LaCo<sub>2</sub>GeN (Cmcm)
functional: ML-r²SCAN
Fermi-surface rms average of v<sub>F</sub>: 2.14 ×10⁵ m/s

TlMo<sub>5</sub>S<sub>8</sub> (Imma)
functional: ML-r²SCAN
Fermi-surface rms average of v<sub>F</sub>: 1.79 ×10⁵ m/s

Ti2As3Sn2 (R3m)
functional: ML-r²SCAN
Fermi-surface rms average of v<sub>F</sub>: 4.15 ×10⁵ m/s

Ni<sub>7</sub>GeP<sub>2</sub> (I4/mmm)
functional: ML-r²SCAN
Fermi-surface rms average of v<sub>F</sub>: 3.75 ×10⁵ m/s